Estimated by a model fitted to DFT

Q: What does ML-estimated HSE06 give for a Si-on-Cd substitution complexed with a Si-on-Cd substitution in sphalerite-type cadmium telluride?
A: The complex binding energy (p-type limit, EF = Ev, energy released on pairing) is -0.92 eV.

Task: estimate the ML-predicted HSE06 result for a Cd-on-Mg substitution complexed with a Fe-on-Mg substitution in rocksalt magnesium oxide (remark: shallow levels aren't counted).
Answer: (−1/0) charge transition level above the VBM 5.94 eV

Task: estimate the ML-estimated HSE06 result for a B-on-Al substitution complexed with an O interstitial defect in wurtzite aluminum nitride.
Answer: complex binding energy (p-type limit, EF = Ev, energy released on pairing) 1.07 eV

Task: estimate the ML-predicted HSE06 result for a K-on-In substitution complexed with a F interstitial defect in cubic indium(III) oxide.
Answer: complex binding energy ((K_In-F_i)^{×} formed from K_In^{×} + F_i^{×}, energy released on pairing) 1.12 eV

Task: estimate the surrogate r²SCAN result for Ga hopping between interstitial positions in rhombohedral LAO (q = +3).
Answer: migration barrier 0.93 eV

Task: estimate the ML-HSE06 result for a Ge-on-Si substitution complexed with a native N interstitial in beta-silicon nitride [P63/m] (remark: shallow levels aren't counted).
Answer: (−3/−1) charge transition level above the VBM 4.06 eV

Q: What does ML-predicted HSE06 give for Fe on Y's site next to Na on Y's site in cubic Y2O3 [Ia-3]?
A: The complex binding energy (neutral defects, energy released on pairing) is 1.02 eV.

Q: What does surrogate HSE06 give for an O vacancy defect complexed with a Fe interstitial defect in Cu2O (copper(I) oxide) [Pn-3m]?
A: The complex binding energy ((Vac_O-Fe_i)^{×} formed from Vac_O^{×} + Fe_i^{×}, energy released on pairing) is 0.42 eV.

Q: What does surrogate r²SCAN give for Ca migration by the vacancy mechanism in GaSb [F-43m] (zinc-blende, on Ga's site, paired with a vacancy of Ga, charge -4)?
A: The migration barrier is 2.11 eV.

Task: estimate the ML-predicted r²SCAN result for Mn migration by the interstitial mechanism in Si2N2O [Cmc21] (orthorhombic, charge +3).
Answer: migration barrier 0.58 eV

Q: What does ML-estimated HSE06 give for a Hf-on-Ge substitution complexed with a Mg-on-Ge substitution in rutile germania (remark: shallow levels aren't counted)?
A: The (0/+1) charge transition level below the CBM is 3.61 eV.

Q: What does ML-HSE06 give for an As vacancy defect complexed with an As vacancy defect in zincblende aluminum arsenide [F-43m]?
A: The complex binding energy (neutral defects, energy released on pairing) is 1.3 eV.

Q: What does ML-HSE06 give for a Cr interstitial defect complexed with a Na interstitial defect in cubic indium phosphide [F-43m]?
A: The complex binding energy (neutral defects, energy released on pairing) is 0.23 eV.

Task: estimate the surrogate HSE06 result for Ba on Zr's site next to F on O's site in monoclinic ZrO2 [P21/c] (remark: shallow levels aren't counted).
Answer: (−1/+1) charge transition level above the VBM 1.44 eV

Q: What does ML-r²SCAN give for Li migration by the vacancy mechanism in C [Fd-3m] (diamond-cubic, on C's site, paired with a vacancy of C, charge +1)?
A: The migration barrier is 6.89 eV.

Q: What does surrogate r²SCAN give for H hopping between interstitial positions in zincblende zinc telluride (q = +1)?
A: The migration barrier is 0.53 eV.

Task: estimate the ML-predicted HSE06 result for a C-on-O substitution complexed with a Nb-on-Sn substitution in cassiterite (tin dioxide).
Answer: complex binding energy ((C_O-Nb_Sn)^{×} formed from C_O′ + Nb_Sn^{•}, energy released on pairing) 0.64 eV

Task: estimate the estimated HSE06 result for a Li-on-Al substitution complexed with a N-on-O substitution in α-aluminum oxide (remark: shallow levels aren't counted).
Answer: (+2/+3) charge transition level below the CBM 7.03 eV

Q: What does estimated HSE06 give for Nb on Ga's site next to Sn on In's site in InGaZnO4 [P2/m] (an ordered alloy)?
A: The complex binding energy (p-type limit, EF = Ev, energy released on pairing) is -0.52 eV.

Task: estimate the ML-HSE06 result for a Cl-on-N substitution complexed with a S-on-N substitution in c-boron nitride.
Answer: complex binding energy (EF = Ev + Eg/2, energy released on pairing) -1.57 eV

Q: What does ML-HSE06 give for K on Hf's site next to Zn on Hf's site in HfZrO4 [Pc] (an ordered alloy)?
A: The complex binding energy (neutral defects, energy released on pairing) is 1.66 eV.

Task: estimate the ML-predicted HSE06 result for F on N's site next to interstitial Ni in wurtzite GaN [P63mc].
Answer: complex binding energy ((F_N-Ni_i)^{×} formed from F_N^{×} + Ni_i^{×}, energy released on pairing) 0.75 eV

Q: What does estimated HSE06 give for a substitutional Bi atom complexed with a N interstitial defect in alpha-germanium (remark: shallow levels aren't counted)?
A: The (0/+1) charge transition level above the VBM is 0.15 eV.

Q: What does ML-HSE06 give for a B-on-Si substitution complexed with a Mg-on-C substitution in 4H-silicon carbide (remark: shallow levels aren't counted)?
A: The (0/+1) charge transition level above the VBM is 1.21 eV.